According to ML-r2SCAN, ScPa4Al7Cu16 [P31m] has a free-carrier plasma frequency of 2.14 eV.

At the ML-r2SCAN level, hexagonal TiTaGeC [P6_3mc] shows a free-carrier plasma frequency of 5.00 eV.

According to ML-r2SCAN, tetragonal ZrCu2Sn2 [I4/mmm] has a free-carrier plasma frequency of 3.81 eV.

According to ML-r2SCAN, monoclinic PrNdMg4Ni18 [Pm] has a free-carrier plasma frequency of 2.79 eV.

At the ML-r2SCAN level, monoclinic Mg3Au8 [C2/m] shows a free-carrier plasma frequency of 6.83 eV.

At the ML-r2SCAN level, tetragonal Pt2RhIn [P4/mmm] shows a free-carrier plasma frequency of 5.53 eV.

At the ML-r²SCAN+rVV10 level, monoclinic TlGe13Te2As7 [C2/m] shows a free-carrier plasma frequency of 1.21 eV.

According to ML-r2SCAN, Mg2SrScO6 [Fm-3m] has a free-carrier plasma frequency of 2.05 eV.

According to ML-r²SCAN+rVV10, ThIrBi [F-43m] has a free-carrier plasma frequency of 1.33 eV.

At the ML-r2SCAN level, orthorhombic FeAg3In [Cmcm] shows a free-carrier plasma frequency of 5.13 eV.

According to ML-r2SCAN, tetragonal Pt2BiS [P4/nmm] has a free-carrier plasma frequency of 4.21 eV.

According to ML-r²SCAN, from the Fermi surface, orthorhombic ScPd4Au [Cmmm] has a mean plasma energy ħω_p of 4.53 eV.

According to ML-r2SCAN, triclinic Ta12Ga2Pd3W [P-1] has a free-carrier plasma frequency of 2.52 eV.

According to ML-r2SCAN, MgHf3Ni8 [R3m] has a free-carrier plasma frequency of 2.63 eV.

At the ML-r2SCAN level, tetragonal MnNi6As [P4/mmm] shows a free-carrier plasma frequency of 3.96 eV.

At the ML-r2SCAN level, monoclinic Zr3Au4Ge4 [Pm] shows a free-carrier plasma frequency of 1.34 eV.